Compound, Symmetry, System, Method, Remark, Result
LaGa2/H-terminated diamond(001) stack, -, -, ML-DFT (r2SCAN), -, interfacial energy σ 1.24 J/m^2
Pb2NiWO6, Pnma, -, ML-r2SCAN+U, -, formation energy -1.71 eV atom⁻¹
"triclinic HfZrO4(110) [baddeleyite (110)] with a β-Mo2N(101) overlayer, lattice match 3", -, -, ML-r2SCAN+rVV10 with HSE06 band edges, this method failed a lab check, n-type Schottky barrier height 1.34 eV
Ra24MnIr7O48 (radium manganese iridium oxide), #2, -, ML-DFT (r2SCAN), -, shear modulus μ 32.8 GPa
Cs5PaFeO8 (cesium protactinium iron oxide), #12, -, ML-DFT (r2SCAN), -, effective mass of electrons 14.0 mₑ
Rb2ZnSnTe4 (rubidium zinc tin telluride), #121, -, ML-r2SCAN+rVV10, -, effective mass of electrons 0.34 mₑ
TbIn2O4Cl(111) slab, #10, from the bulk band edges, ML-DFT (r2SCAN), 4f levels left out, ionization potential 6.79 eV
β-Al0.75In0.5Ga0.75O3/β-AlIn0.25Ga0.75O3 on β-Ga2O3(−201), -, -, an ML model of a dielectric-dependent hybrid + SOC, this method failed a lab check, conduction band step from the first layer to the second layer 0.43 eV